Output of a DFT surrogate (not calculations).

β-AlIn0.25Ga0.75O3/β-Ga2O3 heterojunction on β-Al1.5In0.5O3(001) by an ML model of a dielectric-dependent hybrid with spin–orbit coupling (remark: this method failed a lab check) => electron barrier from the first layer into the second -0.53 eV
Ca2TeO5 [C2/c], (110)-oriented surface by ML-r2SCAN meta-GGA => ionization energy 5.61 eV
Cu3Ba4O12 [Im-3] by ML-HSE06 hybrid DFT => predicted band gap 0.00 eV
Fr3Bi7O9Te3 [P63] by ML-r2SCAN meta-GGA => predicted band gap 1.79 eV
BaSrF4 [P-6m2] by ML-HSE06 hybrid DFT => predicted band gap 8.47 eV
Sr0.5Dy0.5O1.07N0.12 gate dielectric on SiGe3 by ML-r2SCAN with hybrid band edges (remark: a learned potential made the glass; this method failed a lab check; 4f levels left out) => electron barrier 1.56 eV
Si(001) covered by LaRh2 by ML-r2SCAN with HSE06 band edges (remark: this method failed a lab check) => electron barrier 0.50 eV
NaCl-type ThP, (111)-oriented surface by ML-RPBE => adsorption energy of H by RPBE -0.76 eV